Values estimated by a neural network for possibly hypothetical materials (not simulated directly):

[ML-r2SCAN+rVV10] monoclinic Ga2AlTe3 in Cc: average LTC at 300 K excluding isotope scattering, from r2SCAN Boltzmann transport calculations = 6.2 W/(m·K)
[ML-r2SCAN meta-GGA] orthorhombic SnPdGe in Pnma: formation energy per atom = -0.21 eV atom⁻¹
[ML-r2SCAN meta-GGA] amorphous Mo54Y30La16 oxynitride with 20% N (remark: a learned potential made the glass): static relative permittivity = 19.5
[ML-r2SCAN+rVV10] MgI2·2H2O in C2/m: estimated electronic band gap = 4.32 eV
[ML-r2SCAN+U] rhombohedral Li2YNi3O8 in R-3: modulus of rigidity (G) = 61 GPa
[ML-r2SCAN+rVV10] tetragonal Hf3Mg2Mn2As4 in P4/mmm: modulus of rigidity (G) = 52 GPa
[ML-r2SCAN meta-GGA] orthorhombic GaTiSbO6 in Fdd2, (111) surface plane, from the bulk band edges: valence band maximum below the vacuum level = 7.81 eV
[ML-r2SCAN+rVV10] tetragonal LiBaInTe2 in I4/m, neutral Te vacancy, Te-rich regime: formation energy E_f = 3.12 eV
[ML-HSE06 hybrid DFT] tetragonal Lu2TeO6 in P42/mnm: estimated electronic band gap = 4.59 eV
[ML-r2SCAN+rVV10 with HSE06 band edges] Pm-3m Sr3SnO(110) on R-3m Bi2Te3(0001) (remark: this method failed a lab check): Schottky barrier Φn = -0.77 eV
[ML-r2SCAN meta-GGA] amorphous 68TeO2-32SiO2 (mol%) (remark: a learned potential made the glass): static relative permittivity = 14.3
[ML-r2SCAN meta-GGA] hexagonal ordered Ca0.25Ba0.75O in P-62c, (10-10) surface plane: valence band maximum below the vacuum level = 3.02 eV